Rough figures, taken from calculations and perturbed at random

approximate HSE predicts that the lanthanum-strontium pair (La_Hf–Sr_Hf) in monoclinic hafnium oxide (P2_1/c) (remark: the host may rearrange around La_Hf–Sr_Hf(0); the host may rearrange around La_Hf(+2); the host may rearrange around Sr_Hf(+2)) has a pairing energy (Fermi level at the host's own trapped hole's level, > 0 is attractive) of -0.45 eV.